amorphous Sn45Mg29In26 oxide | ML-r²SCAN+rVV10 (remark: a learned potential made the glass) | density: 5.96 g/cm³